# Learned estimates of DFT results for real and hypothetical materials (not simulated directly)

ML-r2SCAN gives cubic Au1 Cu3(111) [Pm-3m] an adsorption energy of CO by r2SCAN of -0.8 eV. an ML model of a dielectric-dependent hybrid + SOC predicts that the β-Ga1.25Al0.75O3/β-Al1.5In0.25Ga0.25O3 interface, pseudomorphic on β-Al1.25In0.25Ga0.5O3(010) (remark: this method failed a lab check) has a hole barrier from the first layer into the second of 0.2 eV. ML-r2SCAN gives tetragonal Al3 Ga2 Ir10 O5 Ti15 [P4/mmm] a resistivity at 300 K of 70 μΩ cm. ML-r2SCAN predicts that orthorhombic Pt1 Zn1 Zr2 [Amm2] has a shear modulus of 45 GPa. ML-r2SCAN predicts that a single tungsten impurity atom in hexagonal Ag [P63/mmc] has a heat of solution from its element of 3.3 eV. ML-r2SCAN predicts that the (311) surface of CuNiCo4Se8 [F-43m] has a work function of 5.2 eV. ML-r2SCAN predicts that CsRhGeSeS3 [R-3] has an energy of formation of -0.8 eV per atom. ML-r2SCAN+rVV10 gives amorphous Zr50Sr40Sc10 oxynitride with 20% N (remark: a learned potential made the glass) a density of 4.8 g/cm³. ML-r2SCAN gives a Pd/Si(110) stack an interface energy of -4.2 J/m². ML-r2SCAN+U predicts that orthorhombic F2 Li1 Mn1 O4 Te1 [Pna21] has a shear modulus of 42 GPa. ML-r2SCAN+rVV10 gives Ba(110) bonded to W2B(101) (remark: this method failed a lab check) a work of separation of 2.2 J/m². ML-r2SCAN predicts that a Mg3Be gate electrode on a-HfO2, with 7 O/nm² at the interface (remark: a learned potential made the glass; this method failed a lab check) has an effective work function of 3.4 eV.